Rough figures, taken from calculations and perturbed at random.

Approximate DFT-r2SCAN | Ta migration by the vacancy mechanism in HfO2 (P21/c, monoclinic, on Hf's site, paired with a vacancy of Hf, charge -3) | highest transition-state energy among solute hops | 4.3 eV
As for migration of the S_O–Vac_O pair in tetragonal tin(II) oxide (q=+2), the highest transition-state energy among solute hops with approximate DFT-r2SCAN comes out at 0.19 eV.
For reference, the approximate DFT-r2SCAN highest transition-state energy among solute hops for migration of the In_B–Vac_B pair in zincblende boron monoarsenide (q=-3) (remark: The r2SCAN search in 216 sites also met a path whose top is at only about 3.4 eV) is about 1.6 eV.
Approximate DFT-HSE06 highest transition-state energy among solute hops for migration of the S_O–Vac_O pair in β-gallia (q=+2): about 1.34 eV.
Using approximate DFT-HSE06, we find that the highest transition-state energy among solute hops for migration of the C_O–Vac_O pair in rutile titanium(IV) oxide (q=0) (remark: The test that the top is a first-order saddle didn't settle) is 1.2 eV.
The approximate DFT-r2SCAN prediction for the highest transition-state energy among solute hops of S migration by the vacancy mechanism in Ga2O3 (C2/m, β-phase, on O's site, paired with a vacancy of O, charge +2) is 0.83 eV.
The highest transition-state energy among solute hops that approximate DFT-HSE06 assigns to Cd migration by the vacancy mechanism in ZnO (P63mc, wurtzite, on Zn's site, paired with a vacancy of Zn, charge -2) is 0.24 eV.
The highest transition-state energy among solute hops for migration of the S_P–Vac_P pair in zincblende gallium monophosphide (q=+2) (remark: The guest and the vacancy have formal charges of one sign, so they may repel, and be kept together only by the definition), according to approximate DFT-r2SCAN, is about 3.09 eV.
Approximate DFT-r2SCAN puts the highest transition-state energy among solute hops for migration of the Ru_Ni–Vac_Ni pair in fluorite-type nickel disilicide (remark: The final single points moved r2SCAN's barrier by +0.33 eV, so it depends on the k-points, or on which electronic state a run finds; In r2SCAN the search met a form with two or more host atoms on other elements' sites, 2.3 eV under the path's top; The r2SCAN search in 96 sites also met a path whose top is at only about 3.0 eV) at 3.6 eV.
At the approximate DFT-HSE06 level, the highest transition-state energy among solute hops for migration of the Fe_Al–Vac_Al pair in corundum aluminium oxide (q=-3, unpaired electrons: 5) (remark: 1 of the search's elastic bands or relaxations gave no result, which could hide a lower path) is about 2.09 eV.
Method: approximate DFT-r2SCAN; property: highest transition-state energy among solute hops; structure: migration of the Cl_Te–Vac_Te pair in zincblende cadmium(II) telluride (q=+3) (remark: The guest and the vacancy have formal charges of one sign, so they may repel, and be kept together only by the definition; The lowest form's or the saddle's largest moves, in the smaller cell and then in HSE06, add up to over 0.8 Å, so HSE06's value is less sure); value: about 0.94 eV.
If you need the highest transition-state energy among solute hops for Ge migration by the vacancy mechanism in InP (F-43m, zinc-blende, on In's site, paired with a vacancy of In, charge -2), approximate DFT-HSE06 gives 2.49 eV.
For migration of the Zr_Ta–Vac_Ta pair in bcc elemental tantalum, approximate DFT-r2SCAN gives the highest transition-state energy among solute hops as 0.60 eV.
In the case of Bi migration by the vacancy mechanism in Ge (Fd-3m, diamond-cubic, on Ge's site, paired with a vacancy of Ge, charge -2, unpaired electrons: 1) (remark: At the lowest form or the saddle a carrier is only weakly bound, and spreads over much of the supercell; The program warned of excitonic_instability at the lowest form or on the highest hop, so an electronic state may not be the lowest), the highest transition-state energy among solute hops from approximate DFT-r2SCAN is 0.40 eV.
For migration of the Cl_O–Vac_O pair in β-gallia (q=+1), approximate DFT-r2SCAN gives the highest transition-state energy among solute hops as 3.0 eV.
Applied to migration of the Co_Ta–Vac_Ta pair in bcc elemental tantalum, approximate DFT-r2SCAN gives the highest transition-state energy among solute hops as about 1.57 eV.
Here the highest transition-state energy among solute hops for migration of the Ti_Hf–Vac_Hf pair in polar orthorhombic hafnium dioxide (q=-4) is given by approximate DFT-HSE06 as 2.3 eV.
